ML estimates for real and hypothetical materials (not first-principles results):

TaSb2MoO6 (space group R3) / ML-r²SCAN+U / average speed of sound: 2.10 km/s
AlCu3SiRhO6F2 (space group P2_1) / ML-DFT (r2SCAN) / Debye temperature: 447 K
SrLaMgFeO6 (space group P2_1/m) / ML-hybrid DFT (HSE06) / predicted smallest valence-to-conduction band separation at the same k-point: 2.21 eV
Sr2MgRh3As4 (space group P-4m2) / ML-DFT (r2SCAN) / density ρ: 6.85 g/cm³